About these data: all values are estimated by a machine-learned model of the named method and are neither calculated nor measured. Some random noise has been added.

The ML-estimated r2SCAN value of the segregation energy per dopant atom for an interface between FeGe and Ge(001) containing one Cl atom in an interstitial position (remark: an idealized interface) is -3.02 eV.
The ML-estimated r2SCAN prediction for the segregation energy (dopant energy at the best interface site minus that inside the semiconductor) of an extra W atom between lattice sites where TiGe2 meets SiGe(001) (remark: an idealized interface) is about -1.79 eV.
Our ML-estimated r2SCAN estimate of the segregation energy (final minus initial energy as the dopant leaves the semiconductor interior for the best interface site) for As occupying one Si site at the interface that SiGe(001) forms with ScGa2 (remark: an idealized interface) is -1.6 eV.
System: interstitial Nb at an interface site in the RhSb/Si(001) stack (remark: an idealized interface); functional: ML-estimated r2SCAN; segregation energy (negative when the best interface site is more stable than a site inside the semiconductor): -2.8 eV.
Note on Si substituting for Ge at the interface that Ge(110) forms with ErSi (remark: an idealized interface): solute segregation energy (energy with the dopant at its preferred interface site less that with it in the semiconductor) with ML-estimated r2SCAN is about 0.3 eV.
For the segregation energy (minimum dopant energy over interface sites minus its energy within the semiconductor) for an interface between Ti (hcp) and Si(110) containing substitutional N on the Si site (remark: an idealized interface), the ML-estimated r2SCAN value is -3.0 eV.
The value we adopt for the ML-estimated r2SCAN best-site segregation energy (interface minus semiconductor interior) of a single Cu interstitial at the interface of Ge(001) with an overlayer of RhGe (remark: an idealized interface) is -1.7 eV.
Next is an interstitial H atom placed at the TiSi-on-SiGe(001) interface (remark: an idealized interface), where ML-estimated r2SCAN puts the energy of segregation (dopant at the optimal interface site minus dopant in the semiconductor) at -1.3 eV.
With ML-estimated r2SCAN, the bulk-to-interface transfer energy (dopant energy at the best interface site minus that in the semiconductor) for Sb on the Ge sublattice at the amorphous AlLaO3/Ge(001) interface (remark: an idealized interface; a learned potential made the glass) is about -0.14 eV.
Evaluating the minimum segregation energy (interface minus semiconductor interior, at the most favourable site) for the Nb3In/Si(111) interface with a single Ga atom replacing Si (remark: an idealized interface) with ML-estimated r2SCAN gives about -0.9 eV.
ML-estimated r2SCAN puts the segregation energy (dopant energy at the best interface site minus that inside the semiconductor) for the Mg-on-Si substitution at an interface site in the Hf/SiGe(001) stack (remark: an idealized interface) at -2.73 eV.
Within ML-estimated r2SCAN, the solute segregation energy (energy with the dopant at its preferred interface site less that with it in the semiconductor) for the ScSi (CrB type)/Si(111) interface with interstitial H (remark: an idealized interface) comes to about -0.96 eV.
The segregation energy for the NiAs2 (relaxed from COD 9012572)/Si(001) heterointerface hosting interstitial H (remark: an idealized interface), according to ML-estimated r2SCAN, is -1.1 eV.
The ML-estimated r2SCAN prediction for the best-site segregation energy of B on a host lattice site at the interface of MoSi2 on Ge(111) (remark: an idealized interface) is -0.02 eV.
For a single Au interstitial at the interface between CaSi and Si(110) (remark: an idealized interface), we find the ML-estimated r2SCAN segregation energy to be about -1.88 eV.
